Surrogate-model predictions

Crystal	Symmetry	Case	Theory	Remark	Result
sinoite (Si2N2O)	-	Te on O's site next to interstitial K	ML-predicted HSE06	-	binding energy (positive if they attract) (Te_O(0) + K_i(+1) → Te_O–K_i(+1)) 0.4 eV
β-Ga2O3	-	N occupying one O site paired with the B-on-Ga substitution at nearest-neighbour distance	surrogate HSE06	shallow levels aren't counted	transition level for 0/-1 relative to the VBM 2.65 eV
ZnTe	F-43m	migration of interstitial Bi, zinc-blende, charge +3	estimated HSE06	-	rate-limiting migration barrier 1.33 eV
HfZrO4	Pc	Ga on O's site next to La on Hf's site, an ordered alloy	ML-HSE06	-	pair binding energy for a Fermi level at the host's own trapped hole's level 0.63 eV
rock-salt MgO	-	vacant Mg site paired with a vacancy left by a missing Mg atom at nearest-neighbour distance	estimated HSE06	-	binding energy (positive if they attract) (Fermi level at the conduction band's bottom) -1.57 eV
monoclinic ZrO2	-	As on Zr's site next to Mg on Zr's site	estimated HSE06	-	binding energy (positive if they attract) (between neutral defects) 2.4 eV
GaP	F-43m	migration of interstitial W, zinc-blende, charge +1	estimated r2SCAN	-	migration barrier 1.2 eV
zinc-blende GaAs	-	substitutional Y on the Ga sublattice beside Na replacing a Ga atom	ML-estimated HSE06	shallow levels aren't counted	location of ε(-1/-2) above the valence band edge 0.36 eV
polar orthorhombic HfO2	-	complex of Lu on the Hf sublattice and one Co atom in an interstitial position at nearest-neighbour separation	ML-HSE06	shallow levels aren't counted	+1/0 transition level relative to the CBM (downward) 3.06 eV
wurtzite ZnO	P63mc	Cr at an interstitial site in the first coordination shell of the Y_Zn substitutional defect	ML-estimated HSE06	shallow levels aren't counted	ε(+3/+2) above the valence band maximum 0.91 eV
rutile GeO2	P42/mnm	Cu on Ge's site next to interstitial Be	ML-estimated HSE06	shallow levels aren't counted	thermodynamic charge transition level (+1/0) from the valence band 0.55 eV
wurtzite GaN	-	nearest-neighbour configuration of the Na_Ga substitutional defect and an interstitial H atom	estimated HSE06	-	binding energy for Na_Ga(0) + H_i(+1) → Na_Ga–H_i(+1) 1.41 eV
WSe2	P63/mmc	migration of interstitial In, bulk 2H, charge +1	ML-predicted r2SCAN	-	migration enthalpy 1.56 eV
4H-SiC	-	Ti_int in charge state +3	ML-predicted r2SCAN	-	migration barrier 2.49 eV
bcc Ta	-	B(Ta) diffusing via V(Ta)	ML-r2SCAN	-	hopping barrier for long-range diffusion 1.21 eV
wurtzite BeO	P63mc	Li on Be's site next to P on Be's site	ML-estimated HSE06	-	binding energy (Fermi level at mid-gap) 0.78 eV